Surrogate-model predictions

surrogate HSE06 run on polar orthorhombic HfO2, S on O's site next to interstitial H finished: binding energy of the +5 complex = -0.34 eV